1. orthorhombic CaVSb3 (space group Pbcm, orthorhombic): ML-r2SCAN+rVV10 largest principal value of ω_p 3.66 eV
2. tetragonal Si3RuB7 (space group P4/ncc, tetragonal): ML-r²SCAN largest principal value of ω_p 3.07 eV
3. tetragonal Ni6ZnSi (space group P4/mmm, tetragonal): ML-r²SCAN largest principal value of ω_p 4.19 eV
4. Ga7B3 (space group P-1): ML-r²SCAN largest principal value of ω_p 5.97 eV
5. PdBi3 (space group Pnma): ML-r2SCAN+D4 largest principal value of ω_p 4.22 eV
6. orthorhombic RuPd3Si2 (space group Pmc2_1, orthorhombic): ML-r²SCAN largest principal value of ω_p 3.40 eV
7. AlCrCu6Ag2Pd17 (space group C2/m): ML-r²SCAN largest principal value of ω_p 3.59 eV
8. tetragonal Y2MgAg (space group P4/mmm, tetragonal): ML-r²SCAN largest principal value of ω_p 3.82 eV
9. VY5Mo6 (space group Immm): ML-r²SCAN largest principal value of ω_p 4.71 eV
10. orthorhombic Ta4Mo3Fe (space group P222_1, orthorhombic): ML-r²SCAN largest principal value of ω_p 5.09 eV
11. triclinic La6Sm4Ga15Sn20Ge5 (space group P-1, triclinic): ML-r²SCAN largest principal value of ω_p 3.61 eV
12. orthorhombic TaNbGe2 (space group Cmcm, orthorhombic): ML-r²SCAN largest principal value of ω_p 3.31 eV
13. hexagonal La2Fe3Co (space group P6_3/mmc, hexagonal): ML-r²SCAN largest principal value of ω_p 2.65 eV
14. monoclinic NiP2IrPt2Rh2 (space group Pm, monoclinic): ML-r²SCAN largest principal value of ω_p 3.79 eV
15. orthorhombic Zr3Ni2Al3 (space group Cmcm, orthorhombic): ML-r²SCAN largest principal value of ω_p 3.55 eV
16. orthorhombic FeNb2Ru5B2 (space group Cmmm, orthorhombic): ML-r²SCAN largest principal value of ω_p 3.97 eV